Estimated by a model fitted to DFT

At the ML-estimated r2SCAN+rVV10 level, the cadmium(0001)/hafnium nitride (001) interface (remark: this method has passed no lab check, and failed one on pairs that react) shows a work of separation of 1.62 J/m².
At the ML-estimated r2SCAN+rVV10 level, the dicobalt boride (101) (I4/mcm)/Ca₃SiO(001) (Pnma) interface (remark: this method failed a lab check: work of separation) shows a work of separation of 1.85 J/m².
At the ML-estimated r2SCAN+rVV10 level, P6/mmm LaGa2(0001) on R-3m Y2C(0001) shows a work of separation of 2.8 J/m².
According to ML-estimated r2SCAN+rVV10, the vanadium nitride (100) (Fm-3m)/tantalum(100) (Im-3m) interface has a work of separation of 3.87 J/m².
According to ML-estimated r2SCAN+rVV10, Fddd TiGe2(111) on Fm-3m RbBr(100) (remark: this method failed a lab check: work of separation) has a work of separation of 0.26 J/m².
According to ML-estimated r2SCAN+rVV10, the HZO(102) (P2₁) [ferroelectric hafnia (210)]/MgMoN₂(0001) (P6₃/mmc) interface has a work of separation of 2 J/m².
At the ML-estimated r2SCAN+rVV10 level, Pm-3m NbO(100) on Fm-3m MgO(100) (remark: this method failed a lab check: work of separation) shows a work of separation of 2.33 J/m².
According to ML-estimated r2SCAN+rVV10, Pm-3m Ba3SnO(100) on Pm-3m Ti3AlN(110) has a work of separation of 2.05 J/m².
According to ML-estimated r2SCAN+rVV10, Na(110) on SrHfO3(001) (orthorhombic perovskite structure) (remark: this method failed a lab check: a work of adhesion's change between two substrates) has a work of separation of 0.71 J/m².
At the ML-estimated r2SCAN+rVV10 level, P6/mmm ZrB2(10-11) on Fd-3m LaRu2(110) shows a work of separation of 4 J/m².
At the ML-estimated r2SCAN+rVV10 level, the NdMg₂(100) (Fd-3m)/titanium trialuminide (001) (I4/mmm) interface shows a work of separation of 2.44 J/m².
According to ML-estimated r2SCAN+rVV10, the molybdenum disulfide (0001) (R3m)/Cu₂CdSiTe₄(103) (I-42m) interface has a work of separation of 0.27 J/m².
According to ML-estimated r2SCAN+rVV10, the hafnium disulfide (0001) (P-3m1)/cesium hexachloroplatinate (111) (Fm-3m) interface has a work of separation of 0.22 J/m².
At the ML-estimated r2SCAN+rVV10 level, R-3m LiPb(10-11) on R-3 ZnTiO3(10-14) (remark: this method failed a lab check: work of separation) shows a work of separation of 1.27 J/m².
At the ML-estimated r2SCAN+rVV10 level, Fm-3m Cu(110) on P-4m2 AlInP2(112) [zincblende (110)] (remark: this method failed a lab check: work of separation) shows a work of separation of 1.87 J/m².
According to ML-estimated r2SCAN+rVV10, R-3c LaAlO3(10-14) on R-3c NdAlO3(11-20) has a work of separation of 3.51 J/m².
According to ML-estimated r2SCAN+rVV10, the indium monotelluride (100) (Fm-3m)/LuNiSb(100) (F-43m) interface (remark: this method failed a lab check: work of separation) has a work of separation of 1.71 J/m².
According to ML-estimated r2SCAN+rVV10, the dysprosium dihydride (110) (Fm-3m)/iron rhodium (110) (Pm-3m) interface has a work of separation of 2.32 J/m².
According to ML-estimated r2SCAN+rVV10, the silver(001)/magnesium gallate (001) interface (remark: this method failed a lab check: a work of adhesion's change between two substrates) has a work of separation of 0.82 J/m².
According to ML-estimated r2SCAN+rVV10, the niobium phosphide (101) (I4₁md)/NbRu(101) (P4/mmm) interface has a work of separation of 4.12 J/m².
At the ML-estimated r2SCAN+rVV10 level, Pnma Ni2Ge(001) on F-43m LiAlGe(110) (remark: this method failed a lab check: work of separation) shows a work of separation of 2.44 J/m².
According to ML-estimated r2SCAN+rVV10, the LaCuO₃(11-20) (R-3c)/CuBSe₂(101) (I-42d) interface (remark: this method failed a lab check: work of separation) has a work of separation of 1.42 J/m².
At the ML-estimated r2SCAN+rVV10 level, the ZrRu(110) (Pm-3m)/MgAg(100) (Pm-3m) interface shows a work of separation of 2.55 J/m².
At the ML-estimated r2SCAN+rVV10 level, Pm-3m Ca3SnO(110) on I-42d CuInSe2(110) shows a work of separation of 1.31 J/m².
According to ML-estimated r2SCAN+rVV10, I41/amd ZrSiO4(100) on Pm-3m CsPbCl3(100) has a work of separation of 0.89 J/m².
At the ML-estimated r2SCAN+rVV10 level, the Ti₄O₅(101) (I4/m)/antimony telluride (0001) (R-3m) interface (remark: this method failed a lab check: work of separation) shows a work of separation of 2.16 J/m².
According to ML-estimated r2SCAN+rVV10, the niobium(100) (Im-3m)/silica(101) (I-42d) interface (remark: this method failed a lab check: work of separation) has a work of separation of 2.65 J/m².
According to ML-estimated r2SCAN+rVV10, Pbcn Mo2C(101) on P3121 IrGe4(0001) has a work of separation of 3.4 J/m².
At the ML-estimated r2SCAN+rVV10 level, the aluminum fluoride (01-12) (R-3c)/potassium chloride (100) (Fm-3m) interface shows a work of separation of 0.31 J/m².
According to ML-estimated r2SCAN+rVV10, the BiTi₈O₇(010) (Cmmm)/rhodium trifluoride (10-14) (R-3c) interface (remark: this method failed a lab check: work of separation) has a work of separation of 3.25 J/m².
At the ML-estimated r2SCAN+rVV10 level, the ruthenium dioxide (110) (P4₂/mnm)/tin disulfide (0001) (P-3m1) interface (remark: this method failed a lab check: work of separation) shows a work of separation of 0.34 J/m².
According to ML-estimated r2SCAN+rVV10, the polonium(100) (Pm-3m)/HfIr₃(100) (Pm-3m) interface has a work of separation of 2.57 J/m².